LaGaO3/Ba0.5Sr0.5TiO3 on KNbO3(001) by an ML model of a dielectric-dependent hybrid + spin-orbit coupling (remark: this method failed a lab check) -> conduction band offset Ec(second layer) − Ec(first layer) -1.9 eV
β-BiSc0.5Ga0.5O3/β-Al0.25Ga1.75O3 on β-Ga2O3(−201) by an ML model of a dielectric-dependent hybrid + spin-orbit coupling (remark: this method failed a lab check) -> conduction band offset Ec(second layer) − Ec(first layer) 0.3 eV
Ba0.5Ca0.5HfO3/AgSbO3 on AgSbO3(001) by an ML model of a dielectric-dependent hybrid + spin-orbit coupling (remark: this method failed a lab check) -> conduction band offset Ec(second layer) − Ec(first layer) -4.0 eV
β-AlIn0.25Ga0.75O3/β-In0.25Ga1.75O3 on β-AlIn0.5Ga0.5O3(001) by an ML model of a dielectric-dependent hybrid + spin-orbit coupling (remark: this method failed a lab check) -> conduction band offset Ec(second layer) − Ec(first layer) -0.7 eV
PbTiO3/YAlO3 heterojunction, coherently strained to (001)-oriented LaAlO3 by an ML model of a dielectric-dependent hybrid + spin-orbit coupling (remark: this method failed a lab check) -> conduction band offset Ec(second layer) − Ec(first layer) 3.4 eV
β-Al1.5In0.5O3/β-Al0.25In0.25Ga1.5O3 heterojunction, coherently strained to (010)-oriented β-Al0.5In0.5GaO3 by an ML model of a dielectric-dependent hybrid + spin-orbit coupling (remark: this method failed a lab check) -> conduction band offset Ec(second layer) − Ec(first layer) -0.8 eV
K0.5Ag0.5TaO3/NaTa0.5Sb0.5O3 heterojunction, coherently strained to (001)-oriented LSAT by an ML model of a dielectric-dependent hybrid + spin-orbit coupling (remark: this method failed a lab check) -> conduction band offset Ec(second layer) − Ec(first layer) 1.1 eV
SrTiO3/PbSn0.5Ti0.5O3 heterojunction, coherently strained to (001)-oriented SrSnO3 by an ML model of a dielectric-dependent hybrid + spin-orbit coupling (remark: this method failed a lab check) -> conduction band offset Ec(second layer) − Ec(first layer) 0.4 eV
SrSnO3/LaScO3 heterojunction, coherently strained to (001)-oriented PrScO3 by an ML model of a dielectric-dependent hybrid + spin-orbit coupling (remark: this method failed a lab check) -> conduction band offset Ec(second layer) − Ec(first layer) 2.5 eV
SrSn0.75Ti0.25O3/LaAl0.25Sc0.75O3 heterojunction, coherently strained to (001)-oriented Ba0.5Sr0.5TiO3 by an ML model of a dielectric-dependent hybrid + spin-orbit coupling (remark: this method failed a lab check) -> conduction band offset Ec(second layer) − Ec(first layer) 1.4 eV
Ba0.5Ca0.5HfO3/LaAl0.5Sc0.5O3 heterojunction, coherently strained to (001)-oriented BaZr0.75Ti0.25O3 by an ML model of a dielectric-dependent hybrid + spin-orbit coupling (remark: this method failed a lab check) -> conduction band offset Ec(second layer) − Ec(first layer) 0.6 eV
Sr0.5Ca0.5Hf0.25Sn0.75O3/KNbO3 heterojunction, coherently strained to (001)-oriented BaSn0.5Ge0.5O3 by an ML model of a dielectric-dependent hybrid + spin-orbit coupling (remark: this method failed a lab check) -> conduction band offset Ec(second layer) − Ec(first layer) -1.9 eV
KTa0.5Nb0.5O3/KNbO3 heterojunction, coherently strained to (001)-oriented KTaO3 by an ML model of a dielectric-dependent hybrid + spin-orbit coupling (remark: this method failed a lab check) -> conduction band offset Ec(second layer) − Ec(first layer) -0.3 eV
SrHfO3/NaTaO3 on SrTiO3(001) by an ML model of a dielectric-dependent hybrid + spin-orbit coupling (remark: this method failed a lab check) -> conduction band offset Ec(second layer) − Ec(first layer) -1.9 eV
KNbO3/PbHfO3 heterojunction, coherently strained to (001)-oriented Sr0.5Ca0.5HfO3 by an ML model of a dielectric-dependent hybrid + spin-orbit coupling (remark: this method failed a lab check) -> conduction band offset Ec(second layer) − Ec(first layer) 1.1 eV
CaSnO3/NaTa0.25Sb0.75O3 heterojunction, coherently strained to (001)-oriented NdScO3 by an ML model of a dielectric-dependent hybrid + spin-orbit coupling (remark: this method failed a lab check) -> conduction band offset Ec(second layer) − Ec(first layer) -0.9 eV
K0.5Na0.5TaO3/Ba0.5Sr0.5Sn0.75Ge0.25O3 on SrTiO3(001) by an ML model of a dielectric-dependent hybrid + spin-orbit coupling (remark: this method failed a lab check) -> conduction band offset Ec(second layer) − Ec(first layer) -0.5 eV
NaSbO3/SrSn0.5Ti0.5O3 heterojunction, coherently strained to (001)-oriented K0.5Ag0.5NbO3 by an ML model of a dielectric-dependent hybrid + spin-orbit coupling (remark: this method failed a lab check) -> conduction band offset Ec(second layer) − Ec(first layer) 2.7 eV
SrHfO3/PbZrO3 on KTaO3(001) by an ML model of a dielectric-dependent hybrid + spin-orbit coupling (remark: this method failed a lab check) -> conduction band offset Ec(second layer) − Ec(first layer) -2.0 eV
PbTiO3/BaTiO3 heterojunction, coherently strained to (001)-oriented LaGaO3 by an ML model of a dielectric-dependent hybrid + spin-orbit coupling (remark: this method failed a lab check) -> conduction band offset Ec(second layer) − Ec(first layer) -0.1 eV
β-Al1.5In0.25Ga0.25O3/β-Al1.25Ga0.75O3 heterojunction, coherently strained to (001)-oriented β-Ga2O3 by an ML model of a dielectric-dependent hybrid + spin-orbit coupling (remark: this method failed a lab check) -> conduction band offset Ec(second layer) − Ec(first layer) 0.2 eV
Ba0.5Ca0.5HfO3/Ba0.5Sr0.5ZrO3 heterojunction, coherently strained to (001)-oriented CaGeO3 by an ML model of a dielectric-dependent hybrid + spin-orbit coupling (remark: this method failed a lab check) -> conduction band offset Ec(second layer) − Ec(first layer) -0.4 eV
β-Ga2O3/β-Al0.5In0.5GaO3 heterojunction, coherently strained to (001)-oriented β-Al0.75In0.25GaO3 by an ML model of a dielectric-dependent hybrid + spin-orbit coupling (remark: this method failed a lab check) -> conduction band offset Ec(second layer) − Ec(first layer) 0.0 eV
β-AlGaO3/β-Al0.25In0.25Ga1.5O3 heterojunction, coherently strained to (−201)-oriented β-In0.25Ga1.75O3 by an ML model of a dielectric-dependent hybrid + spin-orbit coupling (remark: this method failed a lab check) -> conduction band offset Ec(second layer) − Ec(first layer) -0.7 eV